Surrogate-model predictions for known or invented materials.

Calculations on orthorhombic AgZn₂InS₄ (No. 31) with ML-DFT-r2SCAN yield a shear modulus of 23.8 GPa.

Calculations on Sr(IO3)2 (P-3) with ML-DFT-r2SCAN yield a shear modulus of 18.1 GPa.

With ML-r2SCAN+rVV10, we obtain for monoclinic Al₄(P₂O₆)₃ (No. 5) a shear modulus of 65 GPa.

Calculations on monoclinic Ta₄NbSn (No. 12) with ML-DFT-r2SCAN yield a shear modulus of 71 GPa.